monolayer GeSe on Pt(100) by ML-r²SCAN+rVV10 with HSE06 band edges (remark: this method failed a lab check) -> n-type Schottky barrier height 0.82 eV
Pd(111)/ML Bi2Te3 junction by ML-r²SCAN+rVV10 with HSE06 band edges (remark: this method failed a lab check) -> n-type Schottky barrier height -0.41 eV
monolayer InSe on Mo(110) by ML-r²SCAN+rVV10 with HSE06 band edges (remark: this method failed a lab check) -> n-type Schottky barrier height 1.00 eV
NbN(100)/ML PbI2 junction by ML-r²SCAN+rVV10 with HSE06 band edges (remark: this method failed a lab check) -> n-type Schottky barrier height 0.09 eV
Au(110)/ML α-In2Se3 (tetrahedral In down) junction by ML-r²SCAN+rVV10 with HSE06 band edges (remark: this method failed a lab check) -> n-type Schottky barrier height 0.31 eV
monolayer TiS3 on PdTe2 by ML-r²SCAN+rVV10 with HSE06 band edges (remark: this method failed a lab check) -> n-type Schottky barrier height 0.34 eV
monolayer SnO on PtTe by ML-r²SCAN+rVV10 with HSE06 band edges (remark: this method failed a lab check) -> n-type Schottky barrier height 2.38 eV
Mo(111)/ML PtS2 junction by ML-r²SCAN+rVV10 with HSE06 band edges (remark: this method failed a lab check) -> n-type Schottky barrier height 1.74 eV